AgRe2O4F7 [P2/c] was studied in ML-r2SCAN+rVV10, where its cell volume per atom equals 13.6 Å³ per atom.